ML estimates for materials that may not exist:

We ran ML-r2SCAN+rVV10 on orthorhombic Al2Po3 in Imm2 and found that its minimum lattice thermal conductivity κ_min is 0.314 W m⁻¹ K⁻¹.
When orthorhombic AuMgNiPd in Amm2 is calculated with ML-r²SCAN, the mean imaginary part of the interband dielectric function from 800 to 2500 nm is 36.2.